Estimated by a model fitted to DFT

Crystal & Functional & Remark & Work of separation [J/m²] \\
\hline
R3m NiS(02-21) on Im-3m Nb(110) & estimated r2SCAN+rVV10 & - & 3.95 \\
cubic C(110)/monoclinic Cu₂SiS₃(010) & estimated r2SCAN+rVV10 & - & 1.85 \\
orthorhombic Nb₃B₄(001)/tetragonal SnO₂(100) & estimated r2SCAN+rVV10 & this method failed a lab check: work of separation & 3.7 \\
cubic LaMg(110)/SiO₂(100) [P4₁2₁2] & estimated r2SCAN+rVV10 & this method failed a lab check: work of separation & 3.09 \\
cubic Co₂FeAl(110)/rhombohedral Bi(0001) & estimated r2SCAN+rVV10 & - & 1.38 \\
hexagonal LaCu₂(101̄1)/monoclinic Cu₆Sn₅(001) & estimated r2SCAN+rVV10 & - & 2.25 \\
cubic PbS(100)/tetragonal RbAgO(110) & estimated r2SCAN+rVV10 & - & 0.42 \\
P6/mmm YGa2(11-20) on P6222 TaGe2(10-11) & estimated r2SCAN+rVV10 & - & 2.45 \\
tetragonal Hf₂Si(101)/hexagonal Hf₃Al₃C₅(0001) & estimated r2SCAN+rVV10 & - & 2.85 \\
Im-3m Ta(111) on Pm-3m YMg(111) & estimated r2SCAN+rVV10 & - & 3.02 \\
Pm-3m YZn(110) on P4/mbm Mo3B2(201) & estimated r2SCAN+rVV10 & - & 3.6 \\
cubic TiRe(100)/cubic LaPt₂(111) & estimated r2SCAN+rVV10 & - & 3.73 \\
cubic Nb(100)/hexagonal Ru(101̄1) & estimated r2SCAN+rVV10 & - & 5.2 \\
cubic LaCd(111)/tetragonal TiAlN₂(001) [rock salt (100)] & estimated r2SCAN+rVV10 & - & 1.53 \\
cubic Ac(110)/cubic ZrB₁₂(100) & estimated r2SCAN+rVV10 & - & 2.65 \\
Im-3m Ra(110) on I4/mmm MoSi2(101) & estimated r2SCAN+rVV10 & - & 1.82 \\
hexagonal ZrTe(112̄0)/tetragonal SnO₂(110) & estimated r2SCAN+rVV10 & this method failed a lab check: work of separation & 2.07 \\
hexagonal MnSb(101̄0)/cubic PdAs₂(110) & estimated r2SCAN+rVV10 & - & 1.69 \\
hexagonal Ti₂GaC(0001)/rhombohedral Sb₂Te₃(0001) & estimated r2SCAN+rVV10 & this method failed a lab check: work of separation & 2.36 \\
hexagonal Ti₃SiC₂(0001)/cubic ThO₂(111) & estimated r2SCAN+rVV10 & this method failed a lab check: work of separation & 2.05 \\
tetragonal IrO₂(100)/orthorhombic ScGe(111) & estimated r2SCAN+rVV10 & - & 4.16 \\
orthorhombic Cu₂SnTe₃(101)/trigonal AgScSe₂(0001) & estimated r2SCAN+rVV10 & this method failed a lab check: work of separation & 1.01 \\
hexagonal Mo₂GaC(101̄2)/tetragonal NbP(103) & estimated r2SCAN+rVV10 & - & 2.62 \\
Ce(001) deposited on SiO₂(101) (α-cristobalite structure) & estimated r2SCAN+rVV10 & this method failed a lab check: a work of adhesion's change between two substrates & 0.4 \\